ML estimates (not calculations).

ML-r2SCAN meta-GGA run on (100)-oriented Ni3MgO4 surface [P-1] finished: ionization potential (IP) = 4.8 eV
ML-r²SCAN+rVV10 run on (001)-oriented Cs2Ba6Sb5HMg surface [I4/mcm] finished: ionization potential (IP) = 2.2 eV
ML-r2SCAN meta-GGA run on (100)-oriented UBa3N4 surface [I4/mmm] finished: ionization potential (IP) = 2.0 eV
ML-r2SCAN meta-GGA run on (010)-oriented Sr3HgO4 surface [Pmn2_1] finished: ionization potential (IP) = 3.9 eV
ML-r2SCAN meta-GGA run on (010)-oriented Ga3Se4 surface [Cc] finished: ionization potential (IP) = 5.7 eV
ML-r²SCAN+U+rVV10 run on Ra2ScCuSi3O10 [P4/mmm], (101) surface finished: ionization potential (IP) = 4.0 eV
ML-r2SCAN meta-GGA run on TiAs2S7 [C2], (201) surface finished: ionization potential (IP) = 6.2 eV
ML-r²SCAN+rVV10 run on (102)-oriented Ge2TeS6 surface [P2_1] finished: ionization potential (IP) = 6.0 eV
ML-r2SCAN meta-GGA run on (001)-oriented PdK2O2 surface [Immm] finished: ionization potential (IP) = 1.5 eV
ML-r2SCAN meta-GGA run on (0001)-oriented Mo3WN8 surface [P-6m2] finished: ionization potential (IP) = 6.6 eV
ML-r²SCAN+U run on CaMgV2O4 [R-3m], (01-12) surface finished: ionization potential (IP) = 2.2 eV
ML-r2SCAN meta-GGA run on C15H20N4 [C2/m], (100) surface finished: ionization potential (IP) = 4.2 eV
ML-r2SCAN meta-GGA run on Ba2Hg(AcO3)2 [P21/m], (001) surface finished: ionization potential (IP) = 4.0 eV
ML-r²SCAN+rVV10 run on (210)-oriented Cd5Te4Se surface [I-4] finished: ionization potential (IP) = 5.6 eV
ML-r2SCAN meta-GGA run on K2IrAgH6 [C2/m], (100) surface finished: ionization potential (IP) = 4.2 eV
ML-r²SCAN+rVV10 run on (10-2)-oriented Pd4HgCu3F24 surface [P2_1/m] finished: ionization potential (IP) = 8.7 eV